Estimates for ideal, clean interfaces

Calculations on tetragonal Cr5B3 (112)/hexagonal ZnO (10-10) with surrogate r2SCAN+rVV10 (remark: this method failed a lab check: work of separation) yield an interfacial work of separation of 2.45 J/m².
Calculations on hexagonal InGaO3 (10-10)/cubic ZnSe (110) with surrogate r2SCAN+rVV10 yield an interfacial work of separation of 0.57 J/m².
With surrogate r2SCAN+rVV10, we obtain for orthorhombic Ni3B (011)/columbite MgNb2O6 (110) (remark: this method failed a lab check: work of separation) an interfacial work of separation of 1.66 J/m².
Calculations on P42/mnm MoO2(101) on I4/mcm Mo2B(101) with surrogate r2SCAN+rVV10 yield an interfacial work of separation of 3.45 J/m².
With surrogate r2SCAN+rVV10, we obtain for fcc Pt (100)/tetragonal MoO2 (100) an interfacial work of separation of 1.88 J/m².
Calculations on Im-3m V(100) on I-42d MgGeP2(100) with surrogate r2SCAN+rVV10 (remark: this method failed a lab check: work of separation) yield an interfacial work of separation of 3.56 J/m².
With surrogate r2SCAN+rVV10, we obtain for CuPd(110) on SrF2(110) (fluorite structure) (remark: this method failed a lab check: a work of adhesion's change between two substrates) an interfacial work of separation of 0.56 J/m².
Calculations on rhombohedral Y2C (0001)/rhombohedral Sb (0001) with surrogate r2SCAN+rVV10 yield an interfacial work of separation of 1.72 J/m².
Calculations on cubic ZrMo2 (110)/orthorhombic Rb2S3 (100) with surrogate r2SCAN+rVV10 (remark: this method failed a lab check: work of separation) yield an interfacial work of separation of 3.52 J/m².
With surrogate r2SCAN+rVV10, we obtain for I41/amd TiO2(112) on P-43m Cu3TaSe4(100) an interfacial work of separation of 0.4 J/m².
With surrogate r2SCAN+rVV10, we obtain for tetragonal MnPd (110)/tetragonal ZrO2 (101) (remark: this method failed a lab check: work of separation) an interfacial work of separation of 1.32 J/m².
Calculations on hexagonal Ru (0001)/1:2 ordered perovskite Ba3MgNb2O9 (11-20) with surrogate r2SCAN+rVV10 (remark: this method failed a lab check: work of separation) yield an interfacial work of separation of 1.47 J/m².
With surrogate r2SCAN+rVV10, we obtain for TiC (110) with a Pt (001) overlayer (remark: this method has passed no lab check, and failed one on pairs that react) an interfacial work of separation of 4.94 J/m².
With surrogate r2SCAN+rVV10, we obtain for hexagonal Zr5Al3C (10-10)/tetragonal Cu2ZnGeSe4 (001) (remark: this method failed a lab check: work of separation) an interfacial work of separation of 2.1 J/m².
Calculations on LaGaO3 (100) with a Be (0001) overlayer with surrogate r2SCAN+rVV10 (remark: this method failed a lab check: a work of adhesion's change between two substrates) yield an interfacial work of separation of 1.36 J/m².
With surrogate r2SCAN+rVV10, we obtain for α-MoGe2 (100)/orthorhombic InBr (110) (remark: this method failed a lab check: work of separation) an interfacial work of separation of 0.83 J/m².
With surrogate r2SCAN+rVV10, we obtain for C15 LuIr2 (110)/trigonal BaSb2O6 (10-11) (remark: this method failed a lab check: work of separation) an interfacial work of separation of 2.53 J/m².
With surrogate r2SCAN+rVV10, we obtain for hexagonal Co (0001)/hexagonal AuSn (0001) an interfacial work of separation of 2.52 J/m².
With surrogate r2SCAN+rVV10, we obtain for orthorhombic ThSe2 (100)/sodalite-type Ca4Al6O13 (100) an interfacial work of separation of 0.87 J/m².
Calculations on IrSi (011) with an Ag (111) overlayer with surrogate r2SCAN+rVV10 (remark: this method has passed no lab check, and failed one on pairs that react) yield an interfacial work of separation of 2.2 J/m².
With surrogate r2SCAN+rVV10, we obtain for hexagonal TiSe (10-10)/trigonal BeF2 (10-11) (remark: this method failed a lab check: work of separation) an interfacial work of separation of 0.82 J/m².
Calculations on cubic RhSi (100)/fcc Cu (100) with surrogate r2SCAN+rVV10 yield an interfacial work of separation of 2.92 J/m².
Calculations on tetragonal NbP (103)/tetragonal TaP (001) with surrogate r2SCAN+rVV10 yield an interfacial work of separation of 4.26 J/m².
Calculations on trigonal Ti2O (10-10)/rhombohedral Ni3C (01-12) with surrogate r2SCAN+rVV10 yield an interfacial work of separation of 5.05 J/m².
With surrogate r2SCAN+rVV10, we obtain for cubic TiN (100)/monoclinic Te2O5 (100) (remark: this method failed a lab check: work of separation) an interfacial work of separation of 2.66 J/m².
Calculations on rhombohedral NiS (10-11)/cubic SrZrO3 (100) with surrogate r2SCAN+rVV10 (remark: this method failed a lab check: work of separation) yield an interfacial work of separation of 0.76 J/m².
With surrogate r2SCAN+rVV10, we obtain for hexagonal YB2 (11-20)/hexagonal LiPd (10-11) an interfacial work of separation of 2.36 J/m².
With surrogate r2SCAN+rVV10, we obtain for orthorhombic CrB (021)/tetragonal TiSb2 (110) an interfacial work of separation of 3.6 J/m².
Calculations on hexagonal NiSb (10-10)/monoclinic BeP2 (110) with surrogate r2SCAN+rVV10 (remark: this method failed a lab check: work of separation) yield an interfacial work of separation of 0.72 J/m².
With surrogate r2SCAN+rVV10, we obtain for tetragonal MnIr (112)/tetragonal BiOCl (001) (remark: this method failed a lab check: work of separation) an interfacial work of separation of 0.71 J/m².
With surrogate r2SCAN+rVV10, we obtain for P-62m Pd2Si(10-10) on Cmcm TiSi2(001) an interfacial work of separation of 3.09 J/m².
Calculations on cubic LaH2 (111)/hexagonal WC (10-11) with surrogate r2SCAN+rVV10 yield an interfacial work of separation of 2.55 J/m².